Properties predicted by machine learning for possibly hypothetical materials:

an ML model of a dielectric-dependent hybrid+SOC gives the LaY0.25Al0.75O3/AgNbSe3 interface on Ca0.5Pb0.5HfO3(001) (remark: this method failed a lab check) an electron barrier from the first layer into the second of -2.9 eV. ML-r²SCAN predicts that amorphous W74Y26 oxide (remark: a learned potential made the glass) has a static dielectric constant of 11. ML-r2SCAN+U+rVV10 predicts that Rb3WCl7 (P4/mbm, tetragonal) has an electron effective mass of 7 electron masses. ML-r2SCAN+rVV10 gives single-layer WS2 in contact with Nb (110) a unrelaxed work of separation of 1.8 J/m². ML-r²SCAN gives Cs2Rb3C5O5F15 (P63, hexagonal) (remark: without LO-TO splitting) a highest zone-center phonon of 1550 cm⁻¹. an ML model of the study of adsorption in HSE06 (starting from r2SCAN's structures) predicts that the (010) surface of CrNi5 (Cmmm) has an adsorption energy of N by HSE06 of -0.7 eV. ML-r²SCAN gives the (110) face of Zr4NbZn5 (P4/mmm, tetragonal) a surface energy of 1.9 J/m². ML-HSE06, on the structure from r2SCAN predicts that SrMg2Be3CdP6 (C2, monoclinic) has an electronic permittivity in HSE06 of 9.